Output of a DFT surrogate for possibly hypothetical materials (not simulated directly)

ML-r2SCAN+rVV10 with HSE06 band edges gives Pmc21 AlGaN2(010) [wurtzite (10-10)] on Fm-3m SrS(100) a valence band lineup (film measured from the substrate) of -0.2 eV.
ML-DFT (r2SCAN) predicts that a (100)-oriented surface of Y5LiTe4 in I4/m has an adsorption energy E_ads of N at the r2SCAN level of -2.1 eV.
ML-DFT-PBEsol predicts that Na5Au3 in I4/mcm has an intrinsic resistivity at 300 K of 21 uOhm cm.
ML-DFT (r2SCAN) gives Zr5Ni in Cmmm a predicted E_gap of 0.0 eV.